| Formula | Theory | Remark | Estimated Tauc gap [eV] |
|---|---|---|---|
| amorphous TiO₂-Ta₂O₅-Al₂O₃ (molar ratio 66.7:22:11.3) | ML-r2SCAN with HSE06's shift | a learned potential made the glass; this method failed a lab check | 4.2 |
| amorphous B71W16In13 oxide | ML-r2SCAN with HSE06's shift | a learned potential made the glass; this method failed a lab check | 4.6 |
| amorphous Te75P17Ti8 oxide | ML-r2SCAN with HSE06's shift | a learned potential made the glass; this method failed a lab check | 3.6 |
| amorphous Si₀.₆₉Mg₀.₂₄Y₀.₀₇O₁.₀₅N₀.₄₅ | ML-r2SCAN with HSE06's shift | a learned potential made the glass; this method failed a lab check | 5.3 |
| amorphous Y27Te73 | ML-r2SCAN with HSE06's shift | a learned potential made the glass; this method failed a lab check | 1.2 |
| amorphous Te17Sb83 | ML-r2SCAN with HSE06's shift | a learned potential made the glass; this method failed a lab check | 0.3 |
| amorphous Ga₂O₃-ZrO₂-TiO₂ (molar ratio 23.5:40.7:35.8) | ML-r2SCAN with HSE06's shift | a learned potential made the glass; this method failed a lab check | 4.4 |
| amorphous Nb₂O₅ | ML-r2SCAN with HSE06's shift | a learned potential made the glass; this method failed a lab check | 4.1 |
| amorphous La57Zr38Ba5 oxynitride with 30% N | ML-r2SCAN with HSE06's shift | a learned potential made the glass; this method failed a lab check | 3.2 |
| amorphous Te₄₇Sb₄₁In₁₂ | ML-r2SCAN with HSE06's shift | a learned potential made the glass; this method failed a lab check | 0.4 |
| amorphous Se₅₈Te₃₃Ge₉ | ML-r2SCAN with HSE06's shift | a learned potential made the glass; this method failed a lab check | 1.0 |
| amorphous Al₀.₇₆Y₀.₁₄Hf₀.₁O₀.₆₅N₀.₆ | ML-r2SCAN with HSE06's shift | a learned potential made the glass; this method failed a lab check | 4.1 |
| amorphous La53Hf24Ge23 oxide | ML-r2SCAN with HSE06's shift | a learned potential made the glass; this method failed a lab check | 5.3 |
| amorphous Si10Sn5Se85 | ML-r2SCAN with HSE06's shift | a learned potential made the glass; this method failed a lab check | 1.5 |
| amorphous Te₆₆Zr₃₄ | ML-r2SCAN with HSE06's shift | a learned potential made the glass; this method failed a lab check | 1.3 |
| amorphous Ta₂O₅-SiO₂-WO₃ (molar ratio 51.5:25.8:22.7) | ML-r2SCAN with HSE06's shift | a learned potential made the glass; this method failed a lab check | 4.4 |
| amorphous TeO₂-ZrO₂-Bi₂O₃-Al₂O₃ (molar ratio 49.1:31.1:13.2:6.6) | ML-r2SCAN with HSE06's shift | a learned potential made the glass; this method failed a lab check | 3.8 |
| amorphous Se₅₈Sb₂₉Ge₁₃ | ML-r2SCAN with HSE06's shift | a learned potential made the glass; this method failed a lab check | 1.3 |
| amorphous HfO₂-TiO₂-ZrO₂-Y₂O₃ (molar ratio 34.1:30.8:25.3:9.9) | ML-r2SCAN with HSE06's shift | a learned potential made the glass; this method failed a lab check | 4.4 |
| amorphous Al₂O₃-TiO₂-CaO-SiO₂ (molar ratio 61.3:25.8:8.1:4.8) | ML-r2SCAN with HSE06's shift | a learned potential made the glass; this method failed a lab check | 4.4 |
| amorphous Ga35Al33Hf32 oxide | ML-r2SCAN with HSE06's shift | a learned potential made the glass; this method failed a lab check | 5.0 |
| amorphous SiO₂-La₂O₃ (molar ratio 98.5:1.5) | ML-r2SCAN with HSE06's shift | a learned potential made the glass; this method failed a lab check | 7.2 |
| amorphous Si49Ba28Ge23 oxide | ML-r2SCAN with HSE06's shift | a learned potential made the glass; this method failed a lab check | 5.5 |
| amorphous BaO-Nb₂O₅-HfO₂-SiO₂ (molar ratio 60.5:23.5:8.6:7.4) | ML-r2SCAN with HSE06's shift | a learned potential made the glass; this method failed a lab check | 4.9 |